Estimates from a network trained on simulations (not first-principles results).

compound, space group, functional, mean linear thermal expansion at 300 K by r2SCAN [10⁻⁶/K]
Y2(SO4)3, R3m, "ML-r2SCAN, quasi-harmonic to first order", 4.2